Estimated by a model fitted to DFT

crystal	symmetry	system	theory	remark	result
HfO2	Pca21	As on Hf's site next to La on Hf's site	surrogate HSE06	shallow levels aren't counted	ε(+/2+) − Ev 0.5 eV
3C-silicon carbide	F4̄3m	Cl(C)–Sc(C) pair	estimated HSE06	-	pairing energy ((Cl(C)–Sc(C)) (q = +2) formed from Cl(C) (q = +2) + Sc(C) (q = 0), positive means attraction) 1.51 eV